Estimates for ideal, clean interfaces

ML-r2SCAN+rVV10 run on MgRh₂O₄ (110) (Fd3̄m) with an AlSb (110) (F4̄3m) overlayer finished: ideal work of separation (W_sep) = 2.39 J/m^2
ML-r2SCAN+rVV10 run on Pm-3m Ba3SnO(110) on Fd-3m ZrMo2(100) finished: ideal work of separation (W_sep) = 1.68 J/m^2
ML-r2SCAN+rVV10 run on Pm-3m ScAl3(100) on I4/mmm Bi2O2Se(103) (remark: this method failed a lab check: work of separation) finished: ideal work of separation (W_sep) = 2.03 J/m^2
ML-r2SCAN+rVV10 run on Pnma SrRuO3(010) on Fd-3m CoAl2O4(100) (remark: this method failed a lab check: work of separation) finished: ideal work of separation (W_sep) = 2.41 J/m^2
ML-r2SCAN+rVV10 run on MoP (0001) (P6̄m2) with a Cd (0001) (P6₃/mmc) overlayer finished: ideal work of separation (W_sep) = 2.63 J/m^2
ML-r2SCAN+rVV10 run on Hf₂Si (001) (I4/mcm) with a TmIn₃ (100) (Pm3̄m) overlayer finished: ideal work of separation (W_sep) = 3.14 J/m^2
ML-r2SCAN+rVV10 run on P-31m Ta2N(11-2-1) on F-43m CuI(110) (remark: this method failed a lab check: work of separation) finished: ideal work of separation (W_sep) = 1.52 J/m^2
ML-r2SCAN+rVV10 run on Cu₃Al (001) (Pmmn) with a Mo₃Te₄ (101̄1) (R3̄) overlayer finished: ideal work of separation (W_sep) = 1.18 J/m^2
ML-r2SCAN+rVV10 run on NbPd₃ (001) (I4/mmm) with a SrRuO₃ (100) (Pnma) overlayer finished: ideal work of separation (W_sep) = 3.43 J/m^2
ML-r2SCAN+rVV10 run on SrMg₂Sb₂ (0001) (P3̄m1) with a Rh (111) (Fm3̄m) overlayer (remark: this method failed a lab check: work of separation) finished: ideal work of separation (W_sep) = 2.29 J/m^2
ML-r2SCAN+rVV10 run on Sr₃SnO (100) (Pm3̄m) with a NiAs (101̄0) (P6₃/mmc) overlayer finished: ideal work of separation (W_sep) = 1.82 J/m^2
ML-r2SCAN+rVV10 run on AgScO₂ (0001) (R3̄m) with a Mo (110) (Im3̄m) overlayer (remark: this method failed a lab check: work of separation) finished: ideal work of separation (W_sep) = 2.2 J/m^2
ML-r2SCAN+rVV10 run on Bi(0001) on NbC(110) (rock salt structure) (remark: this method has passed no lab check, and failed one on pairs that react) finished: separation work = 1.24 J/m^2
ML-r2SCAN+rVV10 run on K₂Pt (111) (Fm3̄m) with a SiC₂N₄ (111) (Pn3̄m) overlayer finished: ideal work of separation (W_sep) = 1.23 J/m^2
ML-r2SCAN+rVV10 run on ScAl₃ (111) (Pm3̄m) with a Ni₃Si (111) (Pm3̄m) overlayer finished: ideal work of separation (W_sep) = 3.54 J/m^2
ML-r2SCAN+rVV10 run on AuSn₄ (001) (Ccce) with an In (101) (I4/mmm) overlayer finished: ideal work of separation (W_sep) = 1.02 J/m^2
ML-r2SCAN+rVV10 run on SrGa₄O₇ (110) (C2/c) with a KNdS₂ (0001) (R3̄m) overlayer finished: ideal work of separation (W_sep) = 0.58 J/m^2
ML-r2SCAN+rVV10 run on LuPd (110) (Pm3̄m) with a Pd (100) (Fm3̄m) overlayer finished: ideal work of separation (W_sep) = 4.46 J/m^2
ML-r2SCAN+rVV10 run on Pm-3m BaMoO3(111) on P3121 AlPO4(0001) (remark: this method failed a lab check: work of separation) finished: ideal work of separation (W_sep) = 2.27 J/m^2
ML-r2SCAN+rVV10 run on Fm-3m ScSb(100) on C2/m NbSb2(001) finished: ideal work of separation (W_sep) = 1.59 J/m^2
ML-r2SCAN+rVV10 run on Li₂ZrF₆ (101̄0) (P3̄1m) with a Ti₆O (101̄0) (P3̄1c) overlayer (remark: this method failed a lab check: work of separation) finished: ideal work of separation (W_sep) = 1.25 J/m^2
ML-r2SCAN+rVV10 run on Sr₄P₂O (101) (I4/mmm) with a MoO₂ (100) (P2₁/c) overlayer (remark: this method failed a lab check: work of separation) finished: ideal work of separation (W_sep) = 1.45 J/m^2
ML-r2SCAN+rVV10 run on I4/mmm TiGa3(001) on P4/mbm Nb3Si2(111) finished: ideal work of separation (W_sep) = 3.41 J/m^2
ML-r2SCAN+rVV10 run on InGaN₂ (010) (Pmc2₁) [wurtzite (10-10)] with a Pt₂Ge₃ (001) (Pnma) overlayer (remark: this method failed a lab check: work of separation) finished: ideal work of separation (W_sep) = 2.78 J/m^2